ML-r2SCAN predicts that tetragonal MoAlGe2 [P42/mnm, tetragonal] has a cohesive energy per atom of 4.3 eV atom⁻¹.
ML-r2SCAN+rVV10 predicts that monoclinic SnIrSe4 [P2/m, monoclinic] has an elastic modulus c66 of 33 GPa.
ML-r2SCAN gives tetragonal ScIr4B4 [I41/acd, tetragonal] an elastic modulus c66 of 103 GPa.
ML-r2SCAN gives rhombohedral SrGa2Ir [R-3m, rhombohedral] a bulk modulus B of 68 GPa.
ML-r2SCAN shifted to the HSE06 gap predicts that CsK2ReOsO8 [P1] has an optical birefringence (λ → ∞) of 0.12.
ML-r2SCAN gives trigonal YAs2Ge2 [P-3m1, trigonal] a vibrational contribution to the free energy at 1000 K of -431 meV/atom.
ML-r2SCAN gives monoclinic TaGe3Au3 [C2/m, monoclinic] an ε″ (interband, 0.75 eV) of 50.
ML-r2SCAN+rVV10 predicts that orthorhombic Y4GaTe3 [Cmmm, orthorhombic] has a Debye temperature (ΘD) of 270 K.
ML-r2SCAN predicts that triclinic Sr3Ga2Au [P1, triclinic] has an unscreened plasma energy (minimum over polarisation directions) of 1.6 eV.
ML-r2SCAN gives triclinic Ru13Sn2 [P-1, triclinic] a maximum plasma frequency of 3.6 eV.
ML-r2SCAN gives Co2(PO4)(OH) [P21/c] (at 300 K) a frequency below which phonons contribute 50% of κL of 59 cm-1.
ML-r2SCAN+U gives triclinic Ca5Al3V3Cd2Ru2O20 [P-1, triclinic] a maximum ωLO(Γ) of 813 cm-1.
ML-r2SCAN gives orthorhombic Pb6Sr2RhAu [Cmcm, orthorhombic] a daylight transmittance of a 10 nm film of 26 %.
ML-r2SCAN predicts that MgSn10As13N [Cc] has a maximum shear piezoelectric coefficient d of 5 pC/N.
ML-r2SCAN gives FeAs2 [Pnnm] an elastic modulus c12 of 82 GPa.
ML-r2SCAN gives rhombohedral LuYBi2 [R-3m, rhombohedral] an elastic modulus c44 of 48 GPa.